A fitted model's guesses for known or invented materials (not calculations):

Calculations on a crystalline TaW gate on a-Al2O3, with 2 interfacial O atoms per nm² with ML-r²SCAN (remark: a learned potential made the glass; this method failed a lab check) yield a metal gate effective work function of 4.16 eV.
With ML-r2SCAN+rVV10 with HSE06 band edges, we obtain for bismuth on the sulfur site in PS2 (space group I4_1, No. 80) (remark: further charges may be stable) an E(1+/0) - E_VBM of 1.03 eV.
With ML-r²SCAN, we obtain for Rh3SrBe3 (space group I4mm, No. 107) a G of 49 GPa.
With ML-r2SCAN+rVV10 with HSE06 band edges, we obtain for TaC(100)/ML PdSe2 (remark: this method failed a lab check) an electron barrier height of 0.77 eV.
With ML-r2SCAN+rVV10 with HSE06 band edges, we obtain for Fm-3m BaO(100) on a P-3m1 La2O3(0001) substrate a valence-band offset (BaO minus La2O3) of 0.98 eV.
Calculations on ErIrBe4 (space group F-43m, No. 216) with ML-HSE yield an optical dielectric constant of 19.7.
Calculations on the neutral selenium vacancy in CsGaSe2 (space group C2/c, No. 15) (Se-rich regime) with ML-r2SCAN+rVV10 yield a defect formation energy of 2.59 eV.
With ML-r²SCAN, we obtain for Na4Mg4Pb3 (space group Immm, No. 71) a formation enthalpy of -0.21 eV per atom.
With ML-r²SCAN, we obtain for Ca3Ga2Si3B4As12 (space group P2, No. 3) a G of 42.5 GPa.
Calculations on CaLaMn2F12 (space group P-1, No. 2) with ML-r2SCAN+U yield a formation enthalpy of -3.40 eV per atom.
Calculations on I4/mcm TlSe(110) on a Cmce BaSiN2(010) substrate with ML-r2SCAN+rVV10 with HSE06 band edges yield a valence-band offset (TlSe minus BaSiN2) of 0.07 eV.
Calculations on a (0001)-oriented Zr5PdGe3 surface (space group P6_3/mcm, No. 193) with ML-r²SCAN yield an E_vac − EF of 3.36 eV.
With ML-HSE, we obtain for RbSb(MoO4)F2 (space group Pna2_1, No. 33) a predicted band gap of 4.00 eV.
Calculations on amorphous bismuth calcium oxide (Ca/(Bi+Ca) = 0.42) with ML-r2SCAN+rVV10 (remark: a learned potential made the glass) yield a mass per unit volume of 6.42 g/cm³.
Calculations on Sr4Zr3O10 (space group Fmm2, No. 42) with ML-r²SCAN (remark: without LO-TO splitting) yield a highest phonon wavenumber at q = 0 (without LO–TO splitting) of 759 cm^-1.
With ML-r²SCAN, we obtain for Gd2WO6 (space group Immm, No. 71) a G of 71 GPa.
With ML-r2SCAN+rVV10, we obtain for P4/mmm BaNb7O9(001) on Imma BaAg2(121) (remark: this method failed a lab check) a work of separation (WoS) of 1.17 J/m2.
With ML-revTPSS, we obtain for Mn6Nb4Sb3As (space group Amm2, No. 38) a formation enthalpy of -0.17 eV per atom.
With ML-r²SCAN, we obtain for a (110)-oriented Pu5S4 surface (space group I4/m, No. 87) an E_vac − EF of 2.57 eV.
With ML-r²SCAN, we obtain for the neutral rhodium vacancy in Sc4MgRhGa2 (space group R-3m, No. 166) (Rh-rich regime) a defect formation energy of 2.64 eV.
With ML-r²SCAN, we obtain for Na2HgF6 (space group Pnnm, No. 58) a bulk modulus of 25.5 GPa.
Calculations on PtTi4Cu3 (space group P4/mmm, No. 123) with ML-r²SCAN yield a plasma frequency ωp of 3.69 eV.
With ML-r2SCAN with hybrid band edges, we obtain for a-Y0.7P0.3O1.8/InAs (remark: a learned potential made the glass; this method failed a lab check) a conduction-band offset (Y0.7P0.3O1.8 minus InAs) of 4.09 eV.
With ML-r2SCAN+rVV10, we obtain for Sc2H7N3O3 (space group Pna21) a predicted band gap of 4.25 eV.